Q: What does ML-r2SCAN+rVV10 give for Pbcm TlF(100) grown on F-43m GaAs(100) (remark: this method failed a lab check)?
A: The work of separation (WoS) is 0.37 J/m².

Task: estimate the ML-HSE06 with spin–orbit coupling result for the interface of AlSb0.875As0.125 with Al0.1875In0.8125As grown on GaAs(001) (remark: this method failed a lab check).
Answer: valence-band edge of AlAs0.125Sb0.875 above that of In0.8125Al0.1875As 0.46 eV

Task: estimate the ML-r2SCAN result for AgBTeS [Cc].
Answer: G 26.0 GPa

Q: What does ML-QSGW give for BaBi2Te4 [No. 62]?
A: The estimated bandgap energy is 1.25 eV.

Q: What does ML-r2SCAN give for a dilute P solute in Al [Fm-3m]?
A: The solution enthalpy referenced to the pure solute element is 0.69 eV.

Task: estimate the ML-r2SCAN with HSE06 band edges result for Ti3Pt5 on β-Ga2O3(100) (remark: this method failed a lab check).
Answer: n-type Schottky barrier 0.37 eV

Q: What does ML-r2SCAN+rVV10 give for P4/mmm K2PtCl4(100) grown on I41/amd BaCu2O2(100) (remark: this method failed a lab check)?
A: The work of separation (WoS) is 0.47 J/m².

Q: What does ML-r2SCAN give for Cu2SnO4 [No. 60]?
A: The bulk modulus K is 139 GPa.